Machine-learning estimates, not calculations

[ML-estimated r²SCAN+rVV10] Cmcm CaTi2O4(001) on Im-3m Ta(110): work per unit area to separate the interface into two free surfaces = 2.6 J/m2